Surrogate-model predictions

We ran surrogate HSE06 on the nearest-neighbour configuration of Ag substituting for Zr and a single Se atom replacing O in monoclinic ZrO2 (remark: shallow levels aren't counted) and found that its transition level above valence band (+1/-1) is 1.82 eV.

When Cu replacing a Hf atom paired with Ti in place of one Hf atom in Hf0.5Zr0.5O2 in hafnia's polar orthorhombic form, with Hf and Zr in alternate (001) planes is calculated with estimated HSE06 (remark: shallow levels aren't counted), the +1/0 level relative to the VBM is 0.64 eV.